Surrogate-model predictions (not simulated directly)

When Ni2BiSi2 (space group I4/mmm) is calculated with ML-r2SCAN, the formation energy is -0.20 eV/atom.